Neural-network predictions (not calculations):

formula & space group & functional & spectral reflectance R(λ) at 633 nm [%] \\
\hline
Ca3Y3MgTe8 & P4/mmm & ML-r2SCAN+rVV10 & 20.6 \\
Zr6NiAs2 & I222 & ML-DFT-r2SCAN & 54.4 \\